formula	functional	n-type Schottky barrier [eV]
MgWO4 (010) with a Mo (110) overlayer	ML-r²SCAN+rVV10 with HSE06 band edges	0.5
CuAu(101) on BiOCl(001) (matlockite structure)	ML-r²SCAN+rVV10 with HSE06 band edges	0.1
LiCl (110) with a Pd (001) overlayer	ML-r²SCAN+rVV10 with HSE06 band edges	4.1
MgTiO3 (10−14) with a Sn (100) overlayer	ML-r²SCAN+rVV10 with HSE06 band edges	1.0
Hf-ended SrHfO3 (010) with a Cu3Au (111) overlayer	ML-r²SCAN+rVV10 with HSE06 band edges	2.7
LaGaO3 (120) with a Cu (111) overlayer	ML-r²SCAN+rVV10 with HSE06 band edges	2.4
BaSO4 (100) with a Re (0001) overlayer	ML-r²SCAN+rVV10 with HSE06 band edges	3.2
TiAl(101) on Si3N4(10−10) (α-silicon nitride structure)	ML-r²SCAN+rVV10 with HSE06 band edges	3.5
Cu(001) on CaO(110) (rock salt structure)	ML-r²SCAN+rVV10 with HSE06 band edges	2.2
CuZn(110) on Li3PO4(110) (lithiophosphate structure)	ML-r²SCAN+rVV10 with HSE06 band edges	4.8
Si2N2O (110) with a Zn (0001) overlayer	ML-r²SCAN+rVV10 with HSE06 band edges	4.1
W(110) on CuAlO2(01−12) (delafossite structure)	ML-r²SCAN+rVV10 with HSE06 band edges	1.9
CaO (001) with a CuZn (110) overlayer	ML-r²SCAN+rVV10 with HSE06 band edges	2.9
Y2Si2O7 (111) with a Ni (111) overlayer	ML-r²SCAN+rVV10 with HSE06 band edges	2.5
Sr-ended SrZrO3 (010) with a Cu (001) overlayer	ML-r²SCAN+rVV10 with HSE06 band edges	1.9
MgO (110) with a Pd (001) overlayer	ML-r²SCAN+rVV10 with HSE06 band edges	3.6
corundum-structured Al2O3 (01−12) with an Al3Sc (111) overlayer	ML-r²SCAN+rVV10 with HSE06 band edges	3.5
diamond-structured C (110) with an Ir (001) overlayer	ML-r²SCAN+rVV10 with HSE06 band edges	4.1
NiAl(110) on SnO(001) (litharge structure)	ML-r²SCAN+rVV10 with HSE06 band edges	-0.3
Sr2TiO4 (001) with an Ir (111) overlayer	ML-r²SCAN+rVV10 with HSE06 band edges	1.3
YAlO3 (100) with a Bi (0001) overlayer	ML-r²SCAN+rVV10 with HSE06 band edges	3.6
Bi(0001) on ZrSiO4(100) (zircon structure)	ML-r²SCAN+rVV10 with HSE06 band edges	1.9
MgF2 (101) with a Ta (110) overlayer	ML-r²SCAN+rVV10 with HSE06 band edges	2.8
ZnAl2O4 (001) with a CuAu (101) overlayer	ML-r²SCAN+rVV10 with HSE06 band edges	2.8